Properties predicted by machine learning for materials that may not exist (not calculations):

Crystal & Symmetry & Case & Functional & Remark & Result \\
\hline
monoclinic In$_{7}$AlSe$_{20}$ & No. 8 & - & ML-r2SCAN+rVV10 & - & estimated E$_{gap}$ 1.16 eV \\
hexagonal Eu$_{2}$ZnSn$_{3}$ & No. 194 & - & ML-r2SCAN & - & ω$_{p}$ 1.28 eV \\
perovskite CdSnO$_{3}$ & - & temperature: 300 K & ML-r2SCAN & - & monoisotopic lattice thermal conductivity 4.0 W/m-K \\
triclinic CuTi$_{4}$(PO$_{4}$)$_{6}$ & No. 2 & - & ML-r2SCAN+U and HSE06 & - & optical dielectric constant 3.25 \\
InAl7N8 & Cm & Al and In on each other's sites, charge: 0 & ML-r2SCAN & - & energy cost of swapping two nearby atoms -0.62 eV \\
amorphous Al65Mg30Y5 oxide & - & - & ML-r2SCAN & a learned potential made the glass & static dielectric constant ε$_{0}$ 9.3 \\
monoclinic HfPdAu$_{4}$ & No. 12 & (001) surface plane & ML-RPBE & - & OH adsorption energy using the revised PBE functional of Hammer, Hansen and Nørskov 0.78 eV \\
tetragonal La$_{2}$Rh$_{2}$GeSi & No. 99 & - & ML-r2SCAN & - & estimated E$_{gap}$ 0.00 eV \\
P213 CoSi(111) on C2/m MgV2O6(201) & - & - & ML-r2SCAN+rVV10 with HSE06 band edges & this method failed a lab check & n-type Schottky barrier 0.59 eV \\
monoclinic Ir$_{3}$Sb$_{2}$Se$_{2}$ & No. 12 & (001) surface plane & an ML model of the study of adsorption in HSE06 (starting from r2SCAN's structures) & - & DFT-HSE06 adsorption energy of atomic hydrogen -0.36 eV \\
Sr4Te3 & I-43d & - & ML-r2SCAN+rVV10 & - & E$_{form}$ -1.67 eV per atom \\
NaSrMg & P3m1 & - & ML-r2SCAN, quasi-harmonic to first order & - & mean linear thermal expansion coefficient at 300 K from r2SCAN 28.4 ppm/°C \\